Machine-learning estimates, not calculations

- monoclinic zirconium(IV) oxide, tantalum–chromium defect pair (Ta_Zr–Cr_i): ML-estimated DFT-HSE06 (remark: shallow levels aren't counted) transition level above valence band (+3/+2) 2.57 eV
- HfO2 in Pca21, Sc on Hf's site next to Ta on Hf's site: ML-predicted DFT-HSE06 (remark: shallow levels aren't counted) transition level above valence band (-1/-2) 5.35 eV
- wurtzite GaN in P63mc, C on Ga's site next to Hf on Ga's site: ML-predicted DFT-HSE06 (remark: shallow levels aren't counted) transition level above valence band (+1/0) 3.02 eV
- 3C-carborundum in F-43m, beryllium–chlorine defect pair (BeC–ClC): estimated DFT-HSE06 (remark: shallow levels aren't counted) transition level above valence band (+1/0) 2.09 eV
- hafnium zirconate in Pc, aluminum–titanium defect pair (AlZr–TiZr), an ordered alloy: ML-estimated DFT-HSE06 (remark: shallow levels aren't counted) transition level above valence band (+1/0) 0.72 eV
- beta-gallium sesquioxide in C2/m, zinc–chromium defect pair (Zn_Ga–Cr_i): estimated DFT-HSE06 (remark: shallow levels aren't counted) transition level above valence band (+2/+1) 1.86 eV